Predictions of a model fitted to DFT (not calculations):

La5Y3N8 (space group R-3m) was studied in ML-r2SCAN+rVV10, where its reflectivity at the bottom of the spectral dip equals 21.4 %.
Within ML-r2SCAN+rVV10, Ca2Mg2GaPt (space group #47) is found to have a reflectivity at the bottom of the spectral dip of 53.5 %.